Task: estimate the ML-DFT-r2SCAN result for wurtzite-stannite CZSiS.
Answer: largest shear thickness coupling k2 0.3 %

Q: What does ML-r2SCAN+rVV10 and r2SCAN give for V3BrO4F12 (P212121, orthorhombic)?
A: The largest shear thickness coupling k2 is 2.3 %.

Task: estimate the ML-r2SCAN+rVV10 and r2SCAN result for BeZnO2 (Cm, monoclinic).
Answer: largest shear thickness coupling k2 5.9 %

Task: estimate the ML-DFT-r2SCAN result for Y4Cr4O11 (P1).
Answer: largest shear thickness coupling k2 2.3 %

Task: estimate the ML-DFT-r2SCAN result for Cd3AsS4Br (P63mc).
Answer: largest shear thickness coupling k2 1.2 %

Q: What does ML-DFT-r2SCAN give for In4Lu4O11 (Pm, monoclinic)?
A: The largest shear thickness coupling k2 is 2.1 %.

Task: estimate the ML-r2SCAN+rVV10 and r2SCAN result for ordered Mg0.375Zn0.125Cd0.5S (Cc, monoclinic).
Answer: largest shear thickness coupling k2 4.4 %

Q: What does ML-r2SCAN+rVV10 and r2SCAN give for Be3ZnTe4 (Pmn21, orthorhombic)?
A: The largest shear thickness coupling k2 is 0.6 %.